Estimates from a network trained on simulations for possibly hypothetical materials (not first-principles results)

[ML-DFT (r2SCAN)] Nb on O-terminated diamond(001): interface energy = -5.03 J/m²